Estimated by a model fitted to DFT

[ML-HSE06] 4H-SiC [P63mc], P on Si's site next to Zn on Si's site (remark: shallow levels aren't counted): transition level above valence band (+1/0) = 0.03 eV
[ML-predicted HSE06] corundum (Al2O3), complex of a phosphorus substitutional on aluminum and an yttrium substitutional on aluminum (remark: shallow levels aren't counted): transition level above valence band (0/-2) = 6.04 eV
[ML-estimated HSE06] o-HfO2 [Pca21], complex of the hydrogen interstitial and the manganese interstitial (remark: shallow levels aren't counted): transition level above valence band (+2/+1) = 3.5 eV
[ML-estimated HSE06] ordered Hf0.5Zr0.5O2 [Pc], complex of an arsenic substitutional on zirconium and a manganese substitutional on zirconium, an ordered alloy (remark: shallow levels aren't counted): transition level above valence band (+2/+1) = 1.02 eV
[ML-predicted HSE06] wurtzite GaN [P63mc], complex of a barium substitutional on gallium and a cadmium substitutional on gallium (remark: shallow levels aren't counted): transition level above valence band (-1/-2) = 1.68 eV
[ML-estimated HSE06] ZrSiO4 [I41/amd], complex of a beryllium substitutional on zirconium and a tin substitutional on silicon (remark: shallow levels aren't counted): transition level above valence band (-1/-2) = 1.45 eV
[ML-estimated HSE06] quartz (SiO2) [P3221], complex of a fluorine substitutional on oxygen and the sodium interstitial (remark: shallow levels aren't counted): transition level above valence band (0/-2) = 7.59 eV
[ML-estimated HSE06] α-BeO, complex of a gallium substitutional on beryllium and an oxygen self-interstitial (remark: shallow levels aren't counted): transition level above valence band (-3/-5) = 9.49 eV
[estimated HSE06] 2H-AlN, complex of an arsenic substitutional on nitrogen and a scandium substitutional on aluminum (remark: shallow levels aren't counted): transition level above valence band (+3/+2) = 0.55 eV
[ML-predicted HSE06] hexagonal BN, complex of a manganese substitutional on boron and the manganese interstitial (remark: shallow levels aren't counted): transition level above valence band (0/-1) = 4.76 eV
[ML-estimated HSE06] InGaZnO4 [P2/m], complex of a germanium substitutional on zinc and a sulfur substitutional on oxygen, an ordered alloy (remark: shallow levels aren't counted): transition level above valence band (+6/+4) = 0.12 eV
[ML-HSE06] c-Si, complex of substitutional palladium and the manganese interstitial (remark: shallow levels aren't counted): transition level above valence band (+1/0) = 0.69 eV
[estimated HSE06] monoclinic ZrO2 [P21/c], complex of a silicon substitutional on oxygen and the lithium interstitial (remark: shallow levels aren't counted): transition level above valence band (+1/-1) = 3.11 eV